# A fitted model's guesses for known or invented materials (not simulated directly)

Calculations on non-crystalline Sn0.45Zn0.31W0.24O1.93 with ML-r²SCAN with HSE06's shift (remark: a learned potential made the glass; this method failed a lab check) yield an estimated Tauc gap of 3.49 eV.

With ML-r²SCAN with HSE06's shift, we obtain for amorphous Si76B24 oxynitride with 39% N (remark: a learned potential made the glass; this method failed a lab check) an estimated Tauc gap of 5.29 eV.